1. LuTa2 (Cmcm): ML-r2SCAN vibrational free energy at 50 K 19 meV/atom
2. Al7In2As2P7 (P4/nmm): ML-r2SCAN+rVV10 vibrational free energy at 50 K 48 meV/atom
3. Mg15CrP10N2 (Pmn2_1): ML-r2SCAN vibrational free energy at 50 K 49 meV/atom
4. Cu2InLuSe2S2 (C2): ML-r2SCAN vibrational free energy at 50 K 28 meV/atom
5. HfNbRhAl (P-4m2): ML-r2SCAN vibrational free energy at 50 K 33 meV/atom
6. AgRh(SO4)2 (C2/m): ML-r2SCAN vibrational free energy at 50 K 90 meV/atom
7. MnSNO2 (Pca2_1): ML-r2SCAN+U vibrational free energy at 50 K 76 meV/atom
8. MgZr6Cd6O19 (C2/m): ML-r2SCAN vibrational free energy at 50 K 58 meV/atom
9. BaAlSi (P-6m2): ML-r2SCAN vibrational free energy at 50 K 33 meV/atom
10. Zr2N2S (Immm): ML-r2SCAN vibrational free energy at 50 K 62 meV/atom
11. Hf3Fe3P12C2 (Pmma): ML-r2SCAN vibrational free energy at 50 K 60 meV/atom
12. Sr3Ga2MoO9 (P-3m1): ML-r2SCAN vibrational free energy at 50 K 60 meV/atom
13. (H3O)LiSeO4 (Pna2_1): ML-r2SCAN vibrational free energy at 50 K 143 meV/atom
14. Bi4SnSb10 (R3m): ML-r2SCAN vibrational free energy at 50 K 15 meV/atom
15. Ti14AlNi4Ge2 (Fm-3m): ML-r2SCAN vibrational free energy at 50 K 37 meV/atom
16. IrSi3As3 (Cm): ML-r2SCAN+rVV10 vibrational free energy at 50 K 47 meV/atom
17. BaZnMg2(BiO3)2F2 (P-3): ML-r2SCAN vibrational free energy at 50 K 53 meV/atom
18. Cd2In2O5 (R3m): ML-r2SCAN vibrational free energy at 50 K 53 meV/atom
19. Ba3Hg2As2N3 (P2_1/m): ML-r2SCAN+rVV10 vibrational free energy at 50 K 37 meV/atom
20. CaSn2F6 (C2/c): ML-r2SCAN vibrational free energy at 50 K 40 meV/atom
21. NiRuSi2 (P2_1): ML-r2SCAN vibrational free energy at 50 K 49 meV/atom
22. TlClO3 (R3m): ML-r2SCAN+U vibrational free energy at 50 K 62 meV/atom
23. Tb2Co(ReO4)2(SeO3)2 (Cmce): ML-r2SCAN vibrational free energy at 50 K 68 meV/atom
24. Rb3PtCo4 (Pmmn): ML-r2SCAN vibrational free energy at 50 K 20 meV/atom